This document contains no calculations or measurements, only machine-learned estimates of what each named method would give. Some random noise has been added.

If you need the work of adhesion (energy per area to part the interface into relaxed surfaces, leaving the impurity where the energy is lower) for the Rh(001)/lithium niobate-type LiNbO3(11-20) interface after the addition of 6.1 H atoms per square nanometre (remark: this method failed a lab check: a work of adhesion's change between two substrates), estimated r2SCAN+rVV10 gives 1.13 J/m2.
Density functional theory with estimated HSE06 puts the pairwise binding energy for one Sc atom in place of a host Ca atom with Si at a site normally held by F as its nearest neighbour in CaF2 (Fm-3m) (remark: all defects neutral) at about 3.4 eV.
As for Si on a host lattice site at the buried interface of Mo3Ge-covered Ge(111) (remark: an idealized interface), the solute segregation energy (energy with the dopant at its preferred interface site less that with it in the semiconductor) with estimated r2SCAN comes out at about -0.9 eV.
According to estimated r2SCAN, the relaxed film-substrate work of separation for a film of Ta(110) on TiAl-ended antiperovskite-type Ti3AlN(001) with an amount of O equivalent to 0.67 ML at the interface (remark: not checked against measurements) equals 1.8 J/m².
With estimated HSE06, the defect-pair binding energy (all species neutral, positive for attraction) for the P_Hf substitutional defect in the first coordination shell of the Al-on-Hf substitution in monoclinic HfO2 is 5.9 eV.
This section concerns interstitial Ta as a nearest neighbour of the Mn_Ge substitutional defect in germanium, whose neutral complex binding energy in estimated HSE06 is 2.9 eV.
For the 1NN complex of one As atom in place of a host O atom with Ru substituting for Be in BeO (P63mc), estimated HSE06 gives the defect-pair binding energy (all species neutral, positive for attraction) as about 6.7 eV.
As for substitutional Ga on the Si site at the interface between VRh and Si(001) (remark: an idealized interface), the segregation energy (best interface site versus semiconductor bulk, negative values favour pile-up) with estimated r2SCAN comes out at -1.1 eV.
Next is an overlayer of K(110) on Ti-ended Ti2AlN(0001) (211 MAX structure) with 7.8 atoms of O per square nanometre at the buried interface (remark: this method has passed no lab check, and failed one on pairs that react), where estimated r2SCAN+rVV10 puts the impurity-modified work of separation at 1.1 J/m2.
Q: What is the estimated r2SCAN interfacial work of separation (both surfaces relaxed, impurity retained by the one that binds it more strongly) for the Ta(110)/wurtzite-type BeO(11-20) interface with 9.0 atoms of P per square nanometre (remark: not checked against measurements)? A: 0.01 J/m2.
According to estimated r2SCAN, the dopant segregation energy (best interface site relative to the semiconductor interior, negative if the interface is preferred) for Bi on the Si sublattice at the junction of HfH2 and Si(111) (remark: an idealized interface) equals -1.2 eV.
At the estimated r2SCAN level, the interfacial dopant segregation energy for a single Ga atom replacing Ge at the interface between Eu and Ge(001) (remark: an idealized interface) is about -0.54 eV.
For K(110) deposited over a sheet density of 7.0e14 O atoms per cm² on TiN(110) (rock salt structure) (remark: not checked against measurements), the estimated r2SCAN relaxed interfacial work of separation is 1.6 J/m².
